{"formula": "SiSn (9.375% Sn)/SiGe (78.125% Ge) heterostructure, coherently strained to (001)-oriented Si0.78125Ge0.21875", "xc": "ML-HSE06 + spin-orbit coupling", "remark": "this method failed a lab check", "valence band offset ΔEv (positive if lower in Si0.21875Ge0.78125) [eV]": -0.4}
{"formula": "In0.0625Ga0.9375As0.5625Sb0.4375/In0.4375Al0.3125Ga0.25P on GaAs(001)", "xc": "ML-HSE06 + spin-orbit coupling", "remark": "this method failed a lab check", "valence band offset ΔEv (positive if lower in In0.4375Al0.3125Ga0.25P) [eV]": 1.3}
{"formula": "In0.625Ga0.375As0.875P0.125/GaP heterostructure, coherently strained to (001)-oriented AlAs0.875P0.125", "xc": "ML-HSE06 + spin-orbit coupling", "remark": "this method failed a lab check", "valence band offset ΔEv (positive if lower in GaP) [eV]": 0.5}
{"formula": "AlGaN (6.25% Al)/CdZnO (6.25% Cd) heterostructure, coherently strained to (0001)-oriented ZnO", "xc": "ML-HSE06 + spin-orbit coupling", "remark": "this method failed a lab check", "valence band offset ΔEv (positive if lower in Cd0.0625Zn0.9375O) [eV]": -0.1}
{"formula": "InGaAs (93.75% In)/In0.4375Al0.5625As0.625P0.375 heterostructure, coherently strained to (001)-oriented Al0.5Ga0.5As0.25Sb0.75", "xc": "ML-HSE06 + spin-orbit coupling", "remark": "this method failed a lab check", "valence band offset ΔEv (positive if lower in In0.4375Al0.5625As0.625P0.375) [eV]": 0.3}
{"formula": "CdSTe (81.25% Te)/ZnCdTe (50% Zn) heterostructure, coherently strained to (001)-oriented CdTe", "xc": "ML-HSE06 + spin-orbit coupling", "remark": "this method failed a lab check", "valence band offset ΔEv (positive if lower in Zn0.5Cd0.5Te) [eV]": -0.1}
{"formula": "Al0.125Ga0.875As/In0.5Al0.4375Ga0.0625As on AlAs0.875Sb0.125(001)", "xc": "ML-HSE06 + spin-orbit coupling", "remark": "this method failed a lab check", "valence band offset ΔEv (positive if lower in In0.5Al0.4375Ga0.0625As) [eV]": 0.1}
{"formula": "Al0.4375Ga0.5625As/In0.0625Al0.9375P on GaAs(001)", "xc": "ML-HSE06 + spin-orbit coupling", "remark": "this method failed a lab check", "valence band offset ΔEv (positive if lower in In0.0625Al0.9375P) [eV]": 0.6}
{"formula": "InP/In0.5625Al0.4375As0.875Sb0.125 on InP(001)", "xc": "ML-HSE06 + spin-orbit coupling", "remark": "this method failed a lab check", "valence band offset ΔEv (positive if lower in In0.5625Al0.4375As0.875Sb0.125) [eV]": -0.4}
{"formula": "MgSeTe (62.5% Te)/CdSe heterostructure, coherently strained to (001)-oriented ZnTe", "xc": "ML-HSE06 + spin-orbit coupling", "remark": "this method failed a lab check", "valence band offset ΔEv (positive if lower in CdSe) [eV]": 0.1}
{"formula": "Al0.5Ga0.5As0.9375Sb0.0625/In0.125Ga0.875As0.6875Sb0.3125 heterostructure, coherently strained to (001)-oriented AlAs0.875Sb0.125", "xc": "ML-HSE06 + spin-orbit coupling", "remark": "this method failed a lab check", "valence band offset ΔEv (positive if lower in In0.125Ga0.875As0.6875Sb0.3125) [eV]": -0.6}
{"formula": "GaPSb (62.5% Sb)/InAsP (68.75% P) heterostructure, coherently strained to (001)-oriented InP", "xc": "ML-HSE06 + spin-orbit coupling", "remark": "this method failed a lab check", "valence band offset ΔEv (positive if lower in InAs0.3125P0.6875) [eV]": 0.6}
{"formula": "SiGe (62.5% Ge)/SiGe (6.25% Ge) heterostructure, coherently strained to (001)-oriented Si0.25Ge0.75", "xc": "ML-HSE06 + spin-orbit coupling", "remark": "this method failed a lab check", "valence band offset ΔEv (positive if lower in Si0.9375Ge0.0625) [eV]": 0.3}
{"formula": "InGaP (31.25% In)/AlAsP (25% P) heterostructure, coherently strained to (001)-oriented GaAs", "xc": "ML-HSE06 + spin-orbit coupling", "remark": "this method failed a lab check", "valence band offset ΔEv (positive if lower in AlAs0.75P0.25) [eV]": 0.2}
{"formula": "InGaAs (18.75% In)/HgCdS (56.25% Hg) heterostructure, coherently strained to (001)-oriented GaAs", "xc": "ML-HSE06 + spin-orbit coupling", "remark": "this method failed a lab check", "valence band offset ΔEv (positive if lower in Hg0.5625Cd0.4375S) [eV]": 0.8}
{"formula": "AlSb/In0.25Al0.5625Ga0.1875As on In0.25Al0.75Sb(001)", "xc": "ML-HSE06 + spin-orbit coupling", "remark": "this method failed a lab check", "valence band offset ΔEv (positive if lower in In0.25Al0.5625Ga0.1875As) [eV]": 0.1}
{"formula": "SiGe (96.875% Ge)/Si0.3125Ge0.65625Sn0.03125 heterostructure, coherently strained to (001)-oriented Si0.375Ge0.625", "xc": "ML-HSE06 + spin-orbit coupling", "remark": "this method failed a lab check", "valence band offset ΔEv (positive if lower in Si0.3125Ge0.65625Sn0.03125) [eV]": 0.2}
{"formula": "InGaAs (43.75% In)/InGaSb (25% In) heterostructure, coherently strained to (110)-oriented GaP", "xc": "ML-HSE06 + spin-orbit coupling", "remark": "this method failed a lab check", "valence band offset ΔEv (positive if lower in In0.25Ga0.75Sb) [eV]": -1.0}
{"formula": "Al0.6875Ga0.3125P0.625Sb0.375/InGaP (62.5% In) heterostructure, coherently strained to (001)-oriented GaAs0.1875P0.8125", "xc": "ML-HSE06 + spin-orbit coupling", "remark": "this method failed a lab check", "valence band offset ΔEv (positive if lower in In0.625Ga0.375P) [eV]": 0.6}
{"formula": "In0.25Al0.75As0.9375P0.0625/InAlP (75% In) heterostructure, coherently strained to (110)-oriented InP", "xc": "ML-HSE06 + spin-orbit coupling", "remark": "this method failed a lab check", "valence band offset ΔEv (positive if lower in In0.75Al0.25P) [eV]": 0.2}
{"formula": "GaAsSb (50% Sb)/Si heterostructure, coherently strained to (001)-oriented GaAs", "xc": "ML-HSE06 + spin-orbit coupling", "remark": "this method failed a lab check", "valence band offset ΔEv (positive if lower in Si) [eV]": 0.7}
{"formula": "Zn0.0625Cd0.9375S0.0625Se0.9375/In0.9375Al0.0625P0.6875Sb0.3125 heterostructure, coherently strained to (001)-oriented In0.375Ga0.625Sb", "xc": "ML-HSE06 + spin-orbit coupling", "remark": "this method failed a lab check", "valence band offset ΔEv (positive if lower in In0.9375Al0.0625P0.6875Sb0.3125) [eV]": -0.9}
{"formula": "InAlP (81.25% In)/ZnMgTe (87.5% Zn) heterostructure, coherently strained to (001)-oriented InAs0.5Sb0.5", "xc": "ML-HSE06 + spin-orbit coupling", "remark": "this method failed a lab check", "valence band offset ΔEv (positive if lower in Zn0.875Mg0.125Te) [eV]": 0.0}
{"formula": "In0.375Al0.625P/GaAs on GaAs0.875P0.125(110)", "xc": "ML-HSE06 + spin-orbit coupling", "remark": "this method failed a lab check", "valence band offset ΔEv (positive if lower in GaAs) [eV]": -0.8}
{"formula": "In0.5Al0.5As0.8125Sb0.1875/HgMgSe (12.5% Hg) heterostructure, coherently strained to (110)-oriented InAs0.4375P0.5625", "xc": "ML-HSE06 + spin-orbit coupling", "remark": "this method failed a lab check", "valence band offset ΔEv (positive if lower in Hg0.125Mg0.875Se) [eV]": 1.5}
{"formula": "In0.3125Ga0.6875P/In0.1875Al0.0625Ga0.75As0.25P0.75 on GaAs(001)", "xc": "ML-HSE06 + spin-orbit coupling", "remark": "this method failed a lab check", "valence band offset ΔEv (positive if lower in In0.1875Al0.0625Ga0.75As0.25P0.75) [eV]": -0.1}
{"formula": "InGaP (56.25% In)/InAlAs (87.5% In) heterostructure, coherently strained to (110)-oriented GaAs", "xc": "ML-HSE06 + spin-orbit coupling", "remark": "this method failed a lab check", "valence band offset ΔEv (positive if lower in In0.875Al0.125As) [eV]": -0.7}
{"formula": "MgS/SiGe (93.75% Ge) heterostructure, coherently strained to (001)-oriented Ge", "xc": "ML-HSE06 + spin-orbit coupling", "remark": "this method failed a lab check", "valence band offset ΔEv (positive if lower in Si0.0625Ge0.9375) [eV]": -2.5}
{"formula": "Zn0.5625Cd0.4375Se/Al0.75Ga0.25As0.6875Sb0.3125 on Si0.5Ge0.5(001)", "xc": "ML-HSE06 + spin-orbit coupling", "remark": "this method failed a lab check", "valence band offset ΔEv (positive if lower in Al0.75Ga0.25As0.6875Sb0.3125) [eV]": -1.0}
{"formula": "GaP/AlGaAs (37.5% Al) heterostructure, coherently strained to (001)-oriented In0.1875Ga0.8125As", "xc": "ML-HSE06 + spin-orbit coupling", "remark": "this method failed a lab check", "valence band offset ΔEv (positive if lower in Al0.375Ga0.625As) [eV]": 0.0}
{"formula": "InGaAs (31.25% In)/AlGaAs (93.75% Al) heterostructure, coherently strained to (001)-oriented GaP", "xc": "ML-HSE06 + spin-orbit coupling", "remark": "this method failed a lab check", "valence band offset ΔEv (positive if lower in Al0.9375Ga0.0625As) [eV]": 0.7}
{"formula": "GaAs/In0.375Ga0.625As0.9375Sb0.0625 on GaAs(001)", "xc": "ML-HSE06 + spin-orbit coupling", "remark": "this method failed a lab check", "valence band offset ΔEv (positive if lower in In0.375Ga0.625As0.9375Sb0.0625) [eV]": -0.3}